Surrogate-model predictions for known or invented materials

According to ML-DD-r2SCANH with spin-orbit coupling, SrCa3B8S16 (space group Pm, No. 6) has an estimated band-gap energy of 4.27 eV.

According to an ML model of an optimally tuned hybrid with spin-orbit coupling, Sr2TeS (space group P63/mmc) has an estimated band-gap energy of 2.98 eV.